{"formula": "N1 Pt2 Ra6", "sg": "P21/c, no. 14", "xc": "ML-r²SCAN", "product of resistivity and electron mean free path along the most favourable axis [×10⁻¹⁶ Ω m²]": 47.5}
{"formula": "Ba2 Hf3 S8", "sg": "C2/m, no. 12", "xc": "ML-HSE", "α_el [Å³ per formula unit]": 50.2}
{"formula": "Au1 Ir7 P8 Sb8", "sg": "P21/c, no. 14", "xc": "ML-r²SCAN", "elastic modulus c33 [GPa]": 319}
{"formula": "As1 La2 O8 P1", "sg": "R3m, no. 160", "case": "at a temperature of 300 K", "xc": "ML-r²SCAN", "lattice thermal diffusivity [mm²/s]": 1.19}